Values estimated by a neural network for known or invented materials (not simulated directly)

Calculations on Hf4Ag4Sr3 (space group Immm, #71) with ML-DFT-r2SCAN yield a phonon-limited resistivity at 300 K of 80 μΩ cm.

Calculations on Ca2InAsPt2 (space group Fmmm, #69) with ML-DFT-r2SCAN yield a phonon-limited resistivity at 300 K of 41.2 μΩ cm.